Surrogate-model predictions

| formula | space group | case | functional | result |
|---|---|---|---|---|
| 3C-SiC | - | v_Si-mediated Fe_Si diffusion, doubly positive | ML-predicted r2SCAN | migration barrier 6.07 eV |
| HfO2 | P21/c | B migration by the interstitial mechanism, monoclinic, charge +1 | ML-r2SCAN | migration barrier 1.28 eV |
| α-Al₂O₃ | No. 167 | v_Al-Feᵢ | ML-HSE06 | pairing energy (v_Al′′ + Feᵢ•• → (v_Al–Feᵢ)×, energy cost of separating the pair) 4.44 eV |
| Si | - | Ba_Si-Se_Si | ML-predicted HSE06 | pairing energy (E_F at the VBM, energy cost of separating the pair) 1.08 eV |